Machine-learning estimates, not calculations

1. R-3m RbSmS2(0001) covered by P6_3/mmc SrCuAs(11-20): ML-estimated r2SCAN+rVV10 work of separation 0.47 J/m²
2. scheelite-structured SrMoO4(112) with a Mo(110) overlayer: ML-estimated r2SCAN+rVV10 (remark: this method failed a lab check: a work of adhesion's change between two substrates) work of separation 1.32 J/m²